GePb<sub>3</sub>W<sub>2</sub>SeS<sub>7</sub> (space group R-3m)
functional: ML-HSE
estimated electronic band gap: 0.8 eV

EuNb<sub>12</sub>Sn<sub>6</sub>Ge<sub>4</sub>C<sub>6</sub> (space group P4mm)
functional: ML-r²SCAN
bulk modulus B: 139 GPa